Machine-learning estimates, not calculations

| compound | space group | system | method | result |
|---|---|---|---|---|
| rutile tin dioxide | - | boron-fluorine pair (B(Sn)–F(i)) | ML-predicted DFT-HSE06 | complex binding energy (B(Sn)^• + F(i)^• -> (B(Sn)-F(i))^••, positive if bound) 1.2 eV |
| monoclinic HfO2 | P21/c | Ca on Hf's site next to Fe on Hf's site | ML-DFT-HSE06 | complex binding energy (Ca(Hf)^× + Fe(Hf)′ -> (Ca(Hf)-Fe(Hf))′, positive if bound) 0.83 eV |
| Si (silicon) | - | palladium-platinum pair (Pd(Si)–Pt(Si)) | surrogate DFT-HSE06 | complex binding energy (neutral defects, positive if bound) 1.22 eV |
| bixbyite In2O3 | Ia-3 | Al on In's site next to interstitial Cr | ML-predicted DFT-HSE06 | complex binding energy (Al(In)^× + Cr(i)^••• -> (Al(In)-Cr(i))^•••, positive if bound) 0.58 eV |
| monoclinic zirconia | - | niobium-titanium pair (Nb(Zr)–Ti(Zr)) | ML-DFT-HSE06 | complex binding energy (Nb(Zr)^• + Ti(Zr)^× -> (Nb(Zr)-Ti(Zr))^•, positive if bound) 0.09 eV |
| alpha-quartz silica | - | lithium-zirconium pair (Li(Si)–Zr(Si)) | estimated DFT-HSE06 | complex binding energy (p-type limit, EF = Ev, positive if bound) 1.64 eV |
| HfZrO4 (HZO) | Pc | manganese-copper pair (Mn(Hf)–Cu(i)), chemically ordered alloy | ML-DFT-HSE06 | complex binding energy (Mn(Hf)^• + Cu(i)^•• -> (Mn(Hf)-Cu(i))^•••, positive if bound) 0.16 eV |
| cubic boron arsenide | - | hafnium-chlorine pair (Hf(B)–Cl(i)) | estimated DFT-HSE06 | complex binding energy (p-type limit, EF = Ev, positive if bound) 0.06 eV |
| InGaZnO4 (IGZO) | P2/m | aluminum-tantalum pair (Al(Zn)–Ta(Ga)), chemically ordered alloy | estimated DFT-HSE06 | complex binding energy (Al(Zn)^• + Ta(Ga)^•• -> (Al(Zn)-Ta(Ga))^•••, positive if bound) -0.54 eV |
| ZrSiO4 | I41/amd | W on Zr's site next to interstitial H | ML-estimated DFT-HSE06 | complex binding energy (W(Zr)^• + H(i)′ -> (W(Zr)-H(i))^×, positive if bound) 1.81 eV |
| MgO (magnesium oxide) | - | carbon-chlorine pair (C(Mg)–Cl(O)) | ML-estimated DFT-HSE06 | complex binding energy (neutral defects, positive if bound) 2.86 eV |
| rutile germanium dioxide | - | potassium-oxygen pair (K(Ge)–O(i)) | estimated DFT-HSE06 | complex binding energy (K(Ge)′ + O(i)^× -> (K(Ge)-O(i))′, positive if bound) 1.63 eV |
| θ-alumina | - | nitrogen-nickel pair (N(O)–Ni(i)) | surrogate DFT-HSE06 | complex binding energy (N(O)^× + Ni(i)^•• -> (N(O)-Ni(i))^••, positive if bound) 1 eV |
| CuAu-I ordered InGaAs2 | P-4m2 | F on As's site next to a vacancy of Ga, an ordered alloy | surrogate DFT-HSE06 | complex binding energy (neutral defects, positive if bound) 3.09 eV |
| 4H-silicon carbide | - | antimony-hydrogen pair (Sb(C)–H(i)) | ML-estimated DFT-HSE06 | complex binding energy (Sb(C)^• + H(i)′ -> (Sb(C)-H(i))^×, positive if bound) 0.88 eV |
| GaAs (gallium arsenide) | - | fluorine-indium pair (F(As)–In(Ga)) | ML-DFT-HSE06 | complex binding energy (F(As)^× + In(Ga)^× -> (F(As)-In(Ga))^×, positive if bound) 0.62 eV |